Surrogate-model predictions for materials that may not exist

Calculations on Ge/In0.75Ga0.25P on InP(001) with ML-HSE06 with spin–orbit coupling (remark: this method failed a lab check) yield a conduction band step from Ge to In0.75Ga0.25P of 0.3 eV. Calculations on Si0.15625Ge0.71875Sn0.125/Si0.71875Ge0.15625Sn0.125 on Si(001) with ML-HSE06 with spin–orbit coupling (remark: this method failed a lab check) yield a conduction band step from Si0.15625Ge0.71875Sn0.125 to Si0.71875Ge0.15625Sn0.125 of -0.2 eV. With ML-HSE06 with spin–orbit coupling, we obtain for the Al0.3125Ga0.6875As0.4375P0.5625/In0.375Ga0.625As0.5625P0.4375 heterojunction, coherently strained to (001)-oriented GaP (remark: this method failed a lab check) a conduction band step from Al0.3125Ga0.6875As0.4375P0.5625 to In0.375Ga0.625As0.5625P0.4375 of -0.1 eV. With ML-HSE06 with spin–orbit coupling, we obtain for the GaAs/GaP0.8125Sb0.1875 heterojunction, coherently strained to (001)-oriented In0.375Al0.625As (remark: this method failed a lab check) a conduction band step from GaAs to GaP0.8125Sb0.1875 of 0.2 eV. With ML-HSE06 with spin–orbit coupling, we obtain for Hg0.5Mg0.5S/AlAs0.5625Sb0.4375 on InP(001) (remark: this method failed a lab check) a conduction band step from Hg0.5Mg0.5S to AlAs0.5625Sb0.4375 of 1.0 eV. Calculations on the GaAs0.75P0.25/Zn0.8125Mg0.1875S0.25Se0.75 heterojunction, coherently strained to (001)-oriented ZnSe with ML-HSE06 with spin–orbit coupling (remark: this method failed a lab check) yield a conduction band step from GaAs0.75P0.25 to Zn0.8125Mg0.1875S0.25Se0.75 of 0.0 eV. With ML-HSE06 with spin–orbit coupling, we obtain for the In0.9375Ga0.0625As0.375P0.625/In0.125Al0.875As0.625Sb0.375 heterojunction, coherently strained to (001)-oriented InP (remark: this method failed a lab check) a conduction band step from In0.9375Ga0.0625As0.375P0.625 to In0.125Al0.875As0.625Sb0.375 of 0.8 eV. Calculations on the Hg0.4375Zn0.25Cd0.3125Se/MgSe heterojunction, coherently strained to (001)-oriented ZnTe with ML-HSE06 with spin–orbit coupling (remark: this method failed a lab check) yield a conduction band step from Hg0.4375Zn0.25Cd0.3125Se to MgSe of 1.7 eV. With ML-HSE06 with spin–orbit coupling, we obtain for In0.5625Al0.4375As/In0.6875Ga0.3125As on InSb(001) (remark: this method failed a lab check) a conduction band step from In0.5625Al0.4375As to In0.6875Ga0.3125As of -0.5 eV. Calculations on the Ge/Si0.96875Sn0.03125 heterojunction, coherently strained to (001)-oriented AlP with ML-HSE06 with spin–orbit coupling (remark: this method failed a lab check) yield a conduction band step from Ge to Si0.96875Sn0.03125 of -0.5 eV. With ML-HSE06 with spin–orbit coupling, we obtain for Hg0.6875Mg0.3125Se0.1875Te0.8125/MgTe on CdTe(001) (remark: this method failed a lab check) a conduction band step from Hg0.6875Mg0.3125Se0.1875Te0.8125 to MgTe of 1.7 eV. With ML-HSE06 with spin–orbit coupling, we obtain for the GaAs0.25Sb0.75/InAs0.5Sb0.5 heterojunction, coherently strained to (001)-oriented GaSb (remark: this method failed a lab check) a conduction band step from GaAs0.25Sb0.75 to InAs0.5Sb0.5 of -0.3 eV. Calculations on CdS0.25Te0.75/Zn0.875Mg0.125Te on ZnTe(001) with ML-HSE06 with spin–orbit coupling (remark: this method failed a lab check) yield a conduction band step from CdS0.25Te0.75 to Zn0.875Mg0.125Te of 1.0 eV. With ML-HSE06 with spin–orbit coupling, we obtain for the Hg0.6875Mg0.3125Te/Hg0.5Zn0.25Mg0.25Te heterojunction, coherently strained to (001)-oriented CdTe (remark: this method failed a lab check) a conduction band step from Hg0.6875Mg0.3125Te to Hg0.5Zn0.25Mg0.25Te of 0.2 eV. With ML-HSE06 with spin–orbit coupling, we obtain for the GaAs0.5625Sb0.4375/In0.3125Al0.6875As0.5625Sb0.4375 heterojunction, coherently strained to (110)-oriented InP (remark: this method failed a lab check) a conduction band step from GaAs0.5625Sb0.4375 to In0.3125Al0.6875As0.5625Sb0.4375 of 0.5 eV. With ML-HSE06 with spin–orbit coupling, we obtain for the Si0.78125Ge0.21875/Si0.6875Ge0.3125 heterojunction, coherently strained to (001)-oriented Si (remark: this method failed a lab check) a conduction band step from Si0.78125Ge0.21875 to Si0.6875Ge0.3125 of 0.0 eV. Calculations on the InP/In0.75Al0.25As0.5Sb0.5 heterojunction, coherently strained to (110)-oriented InAs with ML-HSE06 with spin–orbit coupling (remark: this method failed a lab check) yield a conduction band step from InP to In0.75Al0.25As0.5Sb0.5 of 0.4 eV. Calculations on the GaAs0.6875P0.3125/In0.3125Al0.3125Ga0.375P0.875Sb0.125 heterojunction, coherently strained to (001)-oriented GaAs0.125P0.875 with ML-HSE06 with spin–orbit coupling (remark: this method failed a lab check) yield a conduction band step from GaAs0.6875P0.3125 to In0.3125Al0.3125Ga0.375P0.875Sb0.125 of -0.4 eV. With ML-HSE06 with spin–orbit coupling, we obtain for GaAs0.875Sb0.125/Hg0.5625Zn0.4375S0.9375Te0.0625 on In0.25Ga0.75As(001) (remark: this method failed a lab check) a conduction band step from GaAs0.875Sb0.125 to Hg0.5625Zn0.4375S0.9375Te0.0625 of -0.6 eV. With ML-HSE06 with spin–orbit coupling, we obtain for the Cd0.125Mg0.875Te/Hg0.375Cd0.625Se0.5625Te0.4375 heterojunction, coherently strained to (001)-oriented Cd0.1875Mg0.8125Te (remark: this method failed a lab check) a conduction band step from Cd0.125Mg0.875Te to Hg0.375Cd0.625Se0.5625Te0.4375 of -1.6 eV. Calculations on the InP/Al0.0625Ga0.9375As0.9375Sb0.0625 heterojunction, coherently strained to (001)-oriented GaP with ML-HSE06 with spin–orbit coupling (remark: this method failed a lab check) yield a conduction band step from InP to Al0.0625Ga0.9375As0.9375Sb0.0625 of 0.4 eV. Calculations on the In0.0625Al0.0625Ga0.875As/GaAs0.8125P0.1875 heterojunction, coherently strained to (110)-oriented Ge with ML-HSE06 with spin–orbit coupling (remark: this method failed a lab check) yield a conduction band step from In0.0625Al0.0625Ga0.875As to GaAs0.8125P0.1875 of 0.1 eV. With ML-HSE06 with spin–orbit coupling, we obtain for the In0.875Ga0.125As/Al0.6875Ga0.3125As0.25Sb0.75 heterojunction, coherently strained to (001)-oriented InP (remark: this method failed a lab check) a conduction band step from In0.875Ga0.125As to Al0.6875Ga0.3125As0.25Sb0.75 of 1.1 eV. With ML-HSE06 with spin–orbit coupling, we obtain for Al0.5625Ga0.4375P/GaAs on GaP(001) (remark: this method failed a lab check) a conduction band step from Al0.5625Ga0.4375P to GaAs of 0.3 eV.